# Values estimated by a neural network for known or invented materials (not simulated directly)

ML-r2SCAN+rVV10 gives bilayer Nb2CuTe4 (remark: this method failed a lab check) a work of adhesion of 0.414 J/m².
ML-r2SCAN+rVV10 predicts that double-layer CoC₂N₂S₂ (remark: this method failed a lab check) has a work of adhesion of 0.219 J/m².
ML-r2SCAN+rVV10 predicts that bilayer Sb2Se2O (remark: this method failed a lab check) has a work of adhesion of 0.327 J/m².
ML-r2SCAN+rVV10 gives double-layer CrLi₂Te₄ (remark: this method failed a lab check) a work of adhesion of 0.337 J/m².
ML-r2SCAN+rVV10 gives bilayer Mg2In2S5 (remark: this method failed a lab check) a work of adhesion of 0.325 J/m².
ML-r2SCAN+rVV10 gives double-layer LuOBr (remark: this method failed a lab check) a work of adhesion of 0.272 J/m².
ML-r2SCAN+rVV10 gives double-layer FeCS₃ (remark: this method failed a lab check) a work of adhesion of 0.274 J/m².
ML-r2SCAN+rVV10 gives double-layer AgBiP₂Se₆ (remark: this method failed a lab check) a work of adhesion of 0.262 J/m².
ML-r2SCAN+rVV10 predicts that double-layer V₂Te₃ (remark: this method failed a lab check) has a work of adhesion of 0.343 J/m².
ML-r2SCAN+rVV10 gives double-layer YCl₃ (remark: this method failed a lab check) a work of adhesion of 0.149 J/m².
ML-r2SCAN+rVV10 predicts that bilayer TeO2 (remark: this method failed a lab check) has a work of adhesion of 0.448 J/m².
ML-r2SCAN+rVV10 gives double-layer ZrBr (remark: this method failed a lab check) a work of adhesion of 0.277 J/m².
ML-r2SCAN+rVV10 predicts that bilayer ScI3 (remark: this method failed a lab check) has a work of adhesion of 0.188 J/m².
ML-r2SCAN+rVV10 gives bilayer BrO2 (remark: this method failed a lab check) a work of adhesion of 0.322 J/m².
ML-r2SCAN+rVV10 gives double-layer NbTe₂I₂ (remark: this method failed a lab check) a work of adhesion of 0.238 J/m².
ML-r2SCAN+rVV10 gives double-layer WFeCl₅ (remark: this method failed a lab check) a work of adhesion of 0.214 J/m².
ML-r2SCAN+rVV10 predicts that bilayer TaCl2Br2 (group 12) (remark: this method failed a lab check) has a work of adhesion of 0.204 J/m².
ML-r2SCAN+rVV10 gives double-layer CoTe (remark: this method failed a lab check) a work of adhesion of 0.368 J/m².
ML-r2SCAN+rVV10 gives double-layer Li₂HgS₂O₆(H₂O)₂ (remark: this method failed a lab check) a work of adhesion of 0.375 J/m².
ML-r2SCAN+rVV10 predicts that double-layer Nb₂GeSe₄ (remark: this method failed a lab check) has a work of adhesion of 0.340 J/m².
ML-r2SCAN+rVV10 gives double-layer SnBi₂Te₄ (remark: this method failed a lab check) a work of adhesion of 0.310 J/m².
ML-r2SCAN+rVV10 gives bilayer PdS2 (remark: this method failed a lab check) a work of adhesion of 0.400 J/m².
ML-r2SCAN+rVV10 gives bilayer NbOBr2 (remark: this method failed a lab check) a work of adhesion of 0.226 J/m².
ML-r2SCAN+rVV10 gives the TiBr₃ bilayer (space group No. 151) (remark: this method failed a lab check) a work of adhesion of 0.191 J/m².
ML-r2SCAN+rVV10 gives double-layer V₂Se₅ (remark: this method failed a lab check) a work of adhesion of 0.337 J/m².
ML-r2SCAN+rVV10 gives double-layer CdSiSe₃ (remark: this method failed a lab check) a work of adhesion of 0.254 J/m².
ML-r2SCAN+rVV10 gives double-layer CuC₂S₂O₆F₆ (remark: this method failed a lab check) a work of adhesion of 0.162 J/m².
ML-r2SCAN+rVV10 gives bilayer CrGeTe3 (remark: this method failed a lab check) a work of adhesion of 0.286 J/m².
ML-r2SCAN+rVV10 gives double-layer AsSO₄(OF) (remark: this method failed a lab check) a work of adhesion of 0.252 J/m².
ML-r2SCAN+rVV10 gives double-layer PtI₄ (remark: this method failed a lab check) a work of adhesion of 0.267 J/m².
ML-r2SCAN+rVV10 gives double-layer YSe₃ (remark: this method failed a lab check) a work of adhesion of 0.372 J/m².
ML-r2SCAN+rVV10 gives bilayer MnAs2Te4 (remark: this method failed a lab check) a work of adhesion of 0.332 J/m².